compound  symmetry  method  distance to the next valence band [eV]
FrTlPbF6  P312  ML-DFT (r2SCAN)  1.490
SrPSe3  P21/c, #14  ML-r2SCAN+rVV10  0.001
RaOs4S8  C2/m  ML-DFT (r2SCAN)  0.099
Ag2GeO4  Fddd  ML-DFT (r2SCAN)  0.002
SrCs2GeBr6  Fm-3m, #225  ML-r2SCAN+rVV10  1.047
TiSrAs2O8  C2/m, #12  ML-DFT (r2SCAN)  0.154
NbBaSbO6  P-31c, #163  ML-DFT (r2SCAN)  0.014
Ba2LiNSe  P4/mmm, #123  ML-DFT (r2SCAN)  0.031
ReSiB3As4  P3m1  ML-DFT (r2SCAN)  0.024
Mg3RbFr2As3  P21, #4  ML-DFT (r2SCAN)  0.007
BiLiS2  R-3m, #166  ML-DFT (r2SCAN)  0.952
Ga2AgSb4AuS10  P-42m, #111  ML-DFT (r2SCAN)  0.003
strontium chromate(VI) (SrCrO4)  P21/c, #14  ML-DFT (r2SCAN)  0.002
LuK2SbTe4  Fmm2, #42  ML-r2SCAN+rVV10  0.408
CuTe2I  P21/c, #14  ML-r2SCAN+rVV10  0.004
CsLuSe2O8  P-3, #147  ML-DFT (r2SCAN)  0.000